formula & symmetry & system & theory & remark & result \\
\hline
Ag4Ta7(AsF6)F42 & P1 & - & ML-DFT (r2SCAN) & - & hole effective mass 22.9 mₑ \\
titanium germanide (TiGe53) & F-43m & - & ML-DFT (r2SCAN) & - & conduction-band effective mass 0.134 mₑ \\
erbium gallium oxide (ErGa3O6) & Cmc21 & T/K = 300 & ML-DFT (r2SCAN) & - & lattice contribution to thermal conductivity in the isotopically pure limit 4.5 W/(m·K) \\
Zn(0001)–monolayer WSi2N4 interface & - & - & ML-r²SCAN+rVV10 with HSE06 band edges & this method failed a lab check & Schottky barrier height for electrons 0.96 eV \\
AlSi on amorphous Al2O3 with 4.5 O/nm² between them & - & - & ML-DFT (r2SCAN) & a learned potential made the glass & work of separation W_sep without relaxation 2.62 J/m² \\
TiAl(101) on Ca-ended CaSnO3(010) (orthorhombic perovskite structure) & - & - & ML-r²SCAN+rVV10 with HSE06 band edges & - & Schottky barrier height for electrons -0.05 eV \\
LaGa2 on α-Ga2O3(0001) & - & - & ML-DFT (r2SCAN) & - & interface energy per unit area -1.16 J/m² \\
Li-In compound Li3In2 & R-3m & (0001)-oriented surface & ML-DFT (r2SCAN) & - & E_vac − E_F 2.93 eV \\
glassy TiNbTaOx (Ti:Nb:Ta = 72:21:7) & - & - & ML-r²SCAN+rVV10 & a learned potential made the glass & mass density 4.44 g/cc \\
zirconium cobalt nitride (ZrCoN2) & P4/mmm & N diffusion via vacancies, path: the easiest & ML-r²SCAN on a learned potential's paths & - & diffusion energy barrier 1.46 eV \\
gallium aluminum arsenide (GaAl2As3) & Cc & Mg_Ga, growth conditions giving the lowest defect formation energy & ML-r²SCAN with HSE06 band edges & further charges may be stable & midgap formation energy 0.25 eV \\
a-Ba0.7Al0.3O1.15/Si interface & - & - & ML-r²SCAN with hybrid band edges & a learned potential made the glass; this method failed a lab check & conduction band offset of Ba0.7Al0.3O1.15 with respect to Si 1.37 eV \\
glassy HfSiAlOx (Hf:Si:Al = 58:29:13) & - & - & ML-DFT (r2SCAN) & a learned potential made the glass & low-frequency dielectric constant 12.0 \\
cubic HoHg(110)/hexagonal WS2(0001) contact & - & - & ML-r²SCAN+rVV10 with HSE06 band edges & this method failed a lab check; 4f levels left out & Schottky barrier height for electrons 0.44 eV \\
yttrium metaborate (YB3O6) & Cccm & (031)-oriented surface, from the bulk band edges & ML-DFT (r2SCAN) & - & VBM depth below vacuum 7.35 eV \\
glassy Al-Si-O-N (cation ratio Al:Si = 75:25, N/(N+O) = 0.27) & - & - & ML-DFT (r2SCAN) & a learned potential made the glass & formation energy per atom (ΔE_f) -2.50 eV per atom \\
TiN(001) coating on Al2SiO5(101) (andalusite structure) & - & - & ML-r²SCAN+rVV10 with HSE06 band edges & - & Schottky barrier height for electrons 1.80 eV \\
Rb3Te2HO8 & I41/amd & temperature: 300 & ML-DFT (r2SCAN) & - & isotropic average of the lattice thermal conductivity tensor at 300 K without isotopic disorder (phonon Boltzmann equation, r2SCAN meta-GGA) 0.70 W/(m·K) \\
CaLaAsTe & R3m & temperature: 300 & ML-DFT (r2SCAN) & - & isotropic average of the lattice thermal conductivity tensor at 300 K without isotopic disorder (phonon Boltzmann equation, r2SCAN meta-GGA) 5.4 W/(m·K) \\
diamond(110) with a ScIr overlayer & - & - & ML-r²SCAN with HSE06 band edges & this method failed a lab check & Schottky barrier height for electrons 4.29 eV \\
Cd in contact with a-HfO2 & - & - & ML-DFT (r2SCAN) & a learned potential made the glass; this method failed a lab check & effective gate work function φ_m,eff 3.83 eV \\
CsTm2Zr3B6O4 & Pm & - & ML-DFT (r2SCAN) & 4f levels left out & estimated electronic band gap 0.00 eV \\
GaAl4P5 & Imm2 & S on P's site & ML-hybrid DFT (HSE06) & further charges may be stable & (1+/0) CTL above the VBM 2.28 eV \\
TbSr3Au2As4 & P63/mmc & neutral Tb vacancy, Tb-rich & ML-DFT (r2SCAN) & - & ΔE_f 5.58 eV \\
RuO2 on InGaP2(001) & - & - & ML-DFT (r2SCAN) & - & interface energy per unit area -2.03 J/m² \\
Ba2BS6 & P21/c & - & ML-DD-r²SCANH with spin-orbit coupling & - & estimated electronic band gap 3.85 eV \\
SrTiO3/SrHf0.25Sn0.75O3 heterostructure grown on SrTiO3(001) & - & - & an ML model of a dielectric-dependent hybrid with spin–orbit coupling & this method failed a lab check & conduction band offset of SrHf0.25Sn0.75O3 with respect to SrTiO3 1.28 eV \\
a-Ga2O3/InSb interface & - & - & ML-r²SCAN with hybrid band edges & a learned potential made the glass; this method failed a lab check & conduction band offset of Ga2O3 with respect to InSb 1.04 eV \\
silica (SiO2) & C2221 & N_O & ML-r²SCAN with HSE06 band edges & further charges may be stable & (1+/0) CTL above the VBM 1.22 eV \\
a-SiO2/(Eu,Sr)O_x/a-HfO2 (Eu:Sr = 50:50 in the interlayer) & - & - & ML-DFT (r2SCAN) & a learned potential made the glass; this method failed a lab check; the HfO2 is largely crystalline & threshold voltage shift -0.844 V \\
NiTe2–monolayer BiOCl interface & - & - & ML-r²SCAN+rVV10 & - & ideal work of separation (unrelaxed) 0.23 J/m² \\
cubic ZrO2(111)/tetragonal BaTe2(100) stack & - & - & ML-r²SCAN+rVV10 & this method failed a lab check & work per unit area to separate the interface into two free surfaces 0.62 J/m² \\